Estimates, from a fitted model

# ML-estimated highest Raman-active frequency [cm-1]; ML-estimated formation enthalpy [eV/atom]; ML-estimated bulk modulus B [GPa]; ML-estimated mean atomic volume [Å^3]; ML-estimated hardness [GPa]
CeAs2O7 is 970 -2.11 53 14.52 5.4
Si(SeO4)2 is 1100 -1.24 42.5 12.90 5.0
Na3Sb0.03Bi0.97 (No. 194) is 190 -0.46 20.9 31.1 0.98
Rb2MnSn2H17 is 1900 0.01 13.5 13.54 1.22
NdCr3(AlO3)4 (No. 155) is 800 -3.09 228 9.52 18.4
Sr2AgIO6 is 700 -1.74 105 14.14 4.46
Li0.94Na0.06AuC2 is 2000 0.23 41.6 16.76 3.38
Na2RbInCl6 is 300 -1.87 17.4 27.2 0.62